ML estimates for materials that may not exist (not simulated directly):

Formula & Symmetry & Theory & Unscreened plasma energy of free electrons [eV] \\
\hline
Ni4 Si2 Sr1 Y1 & P-6m2 & ML-r²SCAN & 5.36 \\
Ni9 Ta2 Zn1 & P4/mmm & ML-r²SCAN & 2.16 \\
Ga2 Hf12 In1 N6 Sn3 & P4mm & ML-r²SCAN & 3.93 \\
In1 Mg3 Te4 & Pm-3m & ML-r²SCAN & 3.49 \\
Ca1 In4 Pd2 Rh1 & R-3m & ML-r²SCAN & 4.96 \\
CaLa7Sn4As4Pt24 & C2/m & ML-r²SCAN & 2.80 \\
N16 S8 Sc1 Ti15 & Cmcm & ML-r²SCAN & 1.80 \\
Hf2NbHg & P4/mmm & ML-r²SCAN & 4.71 \\
Al10 Ba8 Cu9 Rh1 & P6/mmm & ML-r²SCAN & 2.64 \\
Al2 Mg1 Sn1 Sr1 & Imm2 & ML-r²SCAN & 3.10 \\
Nb1 O6 Sr2 Zr1 & C2/m & ML-r²SCAN & 3.23 \\
C1 In8 & Pmma & ML-r²SCAN & 5.89 \\
Pt2 Rh1 & P-3m1 & ML-r²SCAN & 7.56 \\
Cu1 Pd6 Rh1 & P4/mmm & ML-r²SCAN & 5.24 \\
Ag2 Nb1 Ta1 Te5 & Fmmm & ML-r2SCAN+rVV10 & 1.98 \\
Cu2 Hg1 S3 & P2_1/m & ML-r2SCAN+rVV10 & 2.93 \\
YTiSb & I4/mmm & ML-r²SCAN & 2.30 \\
Cr1 Pt1 Si2 & P4/nmm & ML-r²SCAN & 2.82 \\
Tc2 Ti1 Y1 & P4/mmm & ML-r²SCAN & 6.28 \\
Ca5 Li1 Pd6 & Immm & ML-r²SCAN & 4.59 \\
Au10 Bi3 Sb4 Sn1 & C2/m & ML-r²SCAN & 5.46 \\
Cu4 In1 Sr1 & F-43m & ML-r²SCAN & 4.96 \\
Co1 Ni2 Pd1 & I4/mmm & ML-r²SCAN & 6.60 \\
Zn3Hf2TiAs6 & C2/m & ML-r²SCAN & 2.37 \\